At the ML-r2SCAN level, non-crystalline (Al$_2$O$_3$)$_{0.346}$(SiO$_2$)$_{0.462}$(Ta$_2$O$_5$)$_{0.192}$ (remark: a learned potential made the glass) shows a formation energy of -3.00 eV/atom. At the ML-r2SCAN+rVV10 level, K$_2$CaY$_2$Te$_5$ in R3m shows a hole mass of 0.58 m_e. According to ML-r2SCAN with HSE06 band edges, Fe$_3$Si on Ge(111) (remark: this method failed a lab check) has an electron barrier of 0.55 eV. According to ML-r2SCAN+rVV10, a-Cu$_{75}$Nb$_{13}$Mg$_{12}$ (ρ = 2.917 g/cm³) (remark: a learned potential made the glass) has a Young's modulus of 163 GPa.